sodium indium gallium sulfide NaInGa6S11 (space group P1) by ML-DFT (r2SCAN) => formation energy -0.89 eV/atom
Ba3 C11 O2 (space group C2/m) by ML-DFT (r2SCAN) => formation energy -0.76 eV/atom
C6 Ga4 Hf1 Si2 (space group P-3m1) by ML-DFT (r2SCAN) => formation energy -0.06 eV/atom
As1 Br1 Ca1 Yb1 (space group R3m) by ML-r2SCAN+rVV10 => formation energy -1.79 eV/atom
PrTaGe (space group P4/nmm) by ML-DFT (r2SCAN) => formation energy -0.61 eV/atom
magnesium zirconium selenide MgZrSe2 (space group P6_3/mmc) by ML-DFT (r2SCAN) => formation energy -1.43 eV/atom
Sr2Au3Sb (space group Imm2) by ML-DFT (r2SCAN) => formation energy -0.84 eV/atom
Ti5Os8Mn3 intermetallic (space group Pm-3m) by ML-DFT (r2SCAN) => formation energy -0.46 eV/atom
barium platinum ruthenium oxide Ba20PtRu11O48 (space group Pm) by ML-DFT (r2SCAN) => formation energy -2.20 eV/atom
holmium aluminum osmium boride Ho2AlOs7B2 (space group R3m) by ML-DFT (r2SCAN) => formation energy -0.35 eV/atom
Pd2NbGa intermetallic (space group P4/mmm) by ML-DFT (r2SCAN) => formation energy -0.49 eV/atom
MnCo2In2 intermetallic (space group P4/mbm) by ML-DFT (r2SCAN) => formation energy 0.11 eV/atom
CaMg7In2 intermetallic (space group P-6m2) by ML-DFT (r2SCAN) => formation energy -0.13 eV/atom
As2 Be1 Mg2 S5 Te1 (space group R3m) by ML-r2SCAN+rVV10 => formation energy -0.79 eV/atom
Fe8Co5Ir15 intermetallic (space group C2/c) by ML-DFT (r2SCAN) => formation energy -0.07 eV/atom
Be2 Ni1 O10 Si2 Yb2 (space group P2_1/c) by ML-r2SCAN+U => formation energy -3.07 eV/atom